Estimates for ideal, clean interfaces

Formula  Functional  Remark  Ideal work of separation [J m⁻²]
MgB₂(0001)/Hf₅Si₃(101̄0) junction  ML-r²SCAN+rVV10  -  5.29
ZrC(100)/Cs₂P₃(111) junction  ML-r²SCAN+rVV10  this method failed a lab check: work of separation  0.46
Ti₅Te₄(100)/ScAl₃(111) junction  ML-r²SCAN+rVV10  -  0.81
Ba₂SnO₄(001)/ZrSe₃(001) junction  ML-r²SCAN+rVV10  -  0.38
body-centered cubic W(111)/β-Co(110) junction  ML-r²SCAN+rVV10  -  5.15
Li₃Sb(100)/CaSO₄(010) junction  ML-r²SCAN+rVV10  -  0.61
Ni₃P(110)/Ni₃Si(110) junction  ML-r²SCAN+rVV10  -  3.64
PdHg(111)/LaPd₃(110) junction  ML-r²SCAN+rVV10  -  2.59
Fm-3m K2Te(110) on Fm-3m CsF(110)  ML-r²SCAN+rVV10  -  0.53
P4/nmm LaCuOS(001) on I4/mmm Ba2SnO4(001)  ML-r²SCAN+rVV10  -  1.5
C2/m Pt3Si(110) on P63/mmc Be(10-11)  ML-r²SCAN+rVV10  -  3.81
TmAu(100)/NaYS₂(101̄4) junction  ML-r²SCAN+rVV10  this method failed a lab check: work of separation  1.13
Fm-3m HgPo(100) on F-43m BP(110)  ML-r²SCAN+rVV10  this method failed a lab check: work of separation  1.16
tetragonal YSi₂(001)/NiB(010) junction  ML-r²SCAN+rVV10  -  2.49
Pb(001) on MoN(0001) (δ-MoN structure)  ML-r²SCAN+rVV10  this method has passed no lab check, and failed one on pairs that react  1.4
B₁₃C₂(011̄2)/Sn(100) junction  ML-r²SCAN+rVV10  -  1.9
cubic TaN(100)/NbGa₃(001) junction  ML-r²SCAN+rVV10  -  2.33
HfSi(001)/NiSi₂(111) junction  ML-r²SCAN+rVV10  -  2.89
P-3m1 Ta2C(01-11) on Cmcm Hf3AlN(010)  ML-r²SCAN+rVV10  -  4.01
Fm-3m Au(110) on P63/mmc SrCuAs(10-10)  ML-r²SCAN+rVV10  this method failed a lab check: work of separation  1.87
Mo(110)/KSnAs(101̄0) junction  ML-r²SCAN+rVV10  this method failed a lab check: work of separation  2.19
Sb₂TeSe₂(0001)/Zn₂PN₃(100) junction  ML-r²SCAN+rVV10  -  0.52
RuAl₂(001)/SrCaSi(001) junction  ML-r²SCAN+rVV10  -  1.87
Ce(111) on ZnTiO3(10−14) (ilmenite structure)  ML-r²SCAN+rVV10  this method failed a lab check: a work of adhesion's change between two substrates  2.46